# Properties predicted by machine learning for known or invented materials

With ML-r²SCAN, we obtain for Ca2Mg8ScIn3 (R3m) a plasma frequency of 3.4 eV.

With ML-r2SCAN with HSE06 band edges, we obtain for the Ti₃AlC₂/4H-SiC(0001) contact (remark: this method failed a lab check) an electron barrier of 1.1 eV.

With ML-r²SCAN, we obtain for As in Pd at 750 K a free energy of segregation to grain boundaries of -0.6 eV.

Calculations on monoclinic Ga₃BaLiN₄ (P2/m, #10) with ML-DD-RSH-CAM with spin-orbit coupling yield an estimated band gap of 3.0 eV.

With ML-HSE06, we obtain for triclinic C₂₀H₁₆N₆O₈S₂ (P-1, #2) an electronic permittivity of 3.2.

Calculations on monolayer Bi2Te3 on Cr(110) with ML-r2SCAN+rVV10 with HSE06 band edges (remark: this method failed a lab check) yield an electron barrier of -0.7 eV.

With ML-r²SCAN, we obtain for the (10-11) face of rhombohedral CaK₄P₁₄ (R-3, #148) a surface energy of 0.2 J/m2.

Calculations on the InP/In₀.₁₂₅Al₀.₈₇₅As₀.₉₃₇₅Sb₀.₀₆₂₅ interface, coherently strained to (001)-oriented In₀.₇₅Al₀.₂₅P with ML-HSE06 + SOC (remark: this method failed a lab check) yield a hole barrier from the first layer into the second of -0.1 eV.